Estimates for ideal, clean interfaces

AgAlO2(10-10)/WS2(0001) stack / ML-predicted r2SCAN+rVV10 / work of separation (WoS) 0.37 J/m²
I4/mcm Ta2Ni(211) on Im-3m Na(110) / ML-predicted r2SCAN+rVV10 / work of separation (WoS) 1.49 J/m²